Estimates, from a fitted model

# ML-estimated formation enthalpy [eV/atom]; ML-estimated hardness [GPa]; ML-estimated polycrystalline shear modulus [GPa]; ML-estimated thermal conductivity κ [W/(cm K)]; ML-estimated melting point [kelvins]
Sb6O11 -1.56 7.8 62 0.055 1381
Pt2AlHf -1.14 5.8 54 0.168 2096
Sn6CeSi4 (I-42m, tetragonal) -0.17 3.52 32.7 0.166 925
CaLi4(ClO)2 -2.40 1.88 33.0 0.0337 1262
Cs2Ti2Te5 -1.02 1.39 10.8 0.0054 1124
NbAl1.4Cu0.6 -0.43 8.8 98 0.255 1740
Ga3V5 -0.26 6.6 78 0.060 1597
europium oxide fluoride -3.81 6.5 56 0.0462 2060
K2H2S2O7 -1.69 1.17 11.4 0.0121 644
Tl3Mn4F11 -2.55 1.62 24.3 0.0131 1016
TaKSe3 -1.08 1.45 13.0 0.0076 1222
FeCsO2 (Fm-3m, cubic) -1.78 2.49 24.6 0.0300 1542
AgTl 0.02 0.56 10.4 0.403 640
Cs2NaPrCl6 (Fm-3m) -2.49 0.72 10.6 0.0067 1063
DyGd0.06Ho0.94O2.968 -3.89 7.8 78 0.0259 2498
Cs2GeI6 -0.98 0.74 5.3 0.00430 693